About these data: all values are estimated by a machine-learned model of the named method and are neither calculated nor measured. Some random noise has been added.

At the surrogate HSE06 level, the neutral-pair binding energy for substitutional Cl on the O site paired with one Ag atom in an interstitial position at nearest-neighbour distance in TiO2 (P42/mnm) is about -0.08 eV.
For Sn(100) on orthorhombic perovskite-type LaGaO3(120) with Al at 2.7 atoms per nm² between them (remark: not checked against measurements), the impurity-modified work of separation expected from surrogate r2SCAN is 0.7 J/m².
With surrogate r2SCAN+rVV10, the impurity-modified work of separation for Co(0001) on CaF2(111) (fluorite structure) with O at a dose of 9.2e14 cm^-2 between them (remark: this method failed a lab check: a work of adhesion's change between two substrates) is 0.4 J/m2.
The relaxed film-substrate work of separation obtained with surrogate r2SCAN for the Nb(110)/Ta-ended CuAl2-type Ta2B(001) interface with B at 0.11 monolayer coverage (remark: not checked against measurements) is about 4.5 J/m².
Estimated relaxed interfacial work of separation for W(110) on Ti5Si3(10-10) (Mn5Si3 structure) with 9.9e14 atoms/cm² of O trapped beneath the film (remark: this method has passed no lab check, and failed one on pairs that react) (surrogate r2SCAN+rVV10): 2.0 J/m².
This section concerns a substitutional B atom at the boundary between Ge(110) and a film of Ni2Ge (remark: an idealized interface), whose segregation energy per atom (most stable interface position minus a position inside the semiconductor) in surrogate r2SCAN is -0.4 eV.
Surrogate HSE06 puts the full dissociation energy (cost of separating the cluster into a vacancy and individual dopants, all neutral) for a dopant-vacancy complex of composition P2As2V in silicon at 6.87 eV.
Entry for the W interstitial at the Pd2Ga/Si(110) interface (remark: an idealized interface): surrogate r2SCAN segregation energy (best interface site versus semiconductor bulk, negative values favour pile-up) = -2.4 eV.
Checked the surrogate HSE06 association energy (energy released on pairing, with all species neutral) for 3C-SiC containing a single Nb interstitial and the F_C substitutional defect as nearest neighbours and got 3.7 eV.
We consider an interface holding 12.5 Al atoms per square nanometre between Pt(111) and O-ended PtCoO2(0001) (delafossite structure) (remark: this method has passed no lab check, and failed one on pairs that react), for which the surrogate r2SCAN+rVV10 work of separation is about 4.5 J/m².
In this work, the relaxed work of adhesion for a film of Ni(111) on spinel-type ZnAl2O4(001) with Ti at a coverage of 1/2 ML at the interface (remark: not checked against measurements) at the surrogate r2SCAN level is 1.9 J/m2.
With surrogate HSE06, the defect binding energy (pair and separate parts all uncharged, positive means bound) for a pair of adjacent defects in orthorhombic Si2N2O comprising one H atom in place of a host O atom and a single Cl interstitial is 2.68 eV.
Note that the surrogate r2SCAN+rVV10 work of separation (relaxed, with the impurity staying on whichever surface gives the lower energy) for the Ag(111)-on-MgAl2O4(001) (spinel structure) interface carrying 0.24 ML of O (remark: this method failed a lab check: a work of adhesion's change between two substrates) is 1.2 J/m2.
At the surrogate r2SCAN level, the interface segregation energy (lowest-energy interface site minus semiconductor bulk site) for one Mn atom in an interstitial position at the interface of Ge(110) with an overlayer of Os (remark: an idealized interface) is -2.9 eV.
